ML-r2SCAN with HSE06 band edges predicts that Sc-site Mg in ScInO₃ [R3̄, #148] (remark: further charges may be stable) has a (0/-) level relative to the valence band maximum of 0.97 eV.
ML-r2SCAN with HSE06 band edges predicts that Ga-site Sn in BaGaF₅ [P2₁2₁2₁, #19] (at the chemical potential limit most favorable to the defect) (remark: further charges may be stable) has a formation energy with the Fermi level at midgap of -0.24 eV.
ML-HSE06 gives Mg₄Pb₃TiO₁₂ [Im3̄m, #229] a ΔEf of -1.82 eV atom⁻¹.
ML-r2SCAN gives the C–Si exchange defect in SiC (carborundum) [P6₃mc, #186] (charge: 0) an energy cost of swapping two nearby atoms of 6.22 eV.
ML-r2SCAN with HSE06 band edges predicts that P-site C in Y₅BiP₆ [C2/m, #12] (at the chemical potential limit most favorable to the defect) (remark: further charges may be stable) has a formation energy with the Fermi level at midgap of 2.48 eV.
ML-r2SCAN+rVV10 predicts that the (10-10) surface of Y7Ga16Pb [P6/mmm] has a specific surface energy of 1.20 J/m².
ML-r2SCAN+rVV10 predicts that a film of KLaS₂(0001) (R3̄m) on BaTe(100) (Fm3̄m) (remark: this method failed a lab check) has an ideal work of separation (W_sep) of 0.22 J/m².
ML-r2SCAN+rVV10 predicts that Fe(110) deposited on Sr₂TiO₄(001) (remark: this method failed a lab check) has a separation work of 1.24 J/m².
ML-r2SCAN predicts that La4Nd2Mg3S6O6 [P-1] (at 300 K) has a lattice thermal conductivity without isotope scattering of 3.4 W m⁻¹ K⁻¹.
ML-r2SCAN+rVV10 predicts that Hf(0001) deposited on Zr-terminated CaZrO₃(010) (remark: this method failed a lab check) has a separation work of 2.22 J/m².
ML-r2SCAN gives GdRu₂NP [I4, #79] a shear modulus of elasticity of 87 GPa.
ML-HSE06 gives NiV₂F₉ [C2, #5] a predicted band gap of 2.80 eV.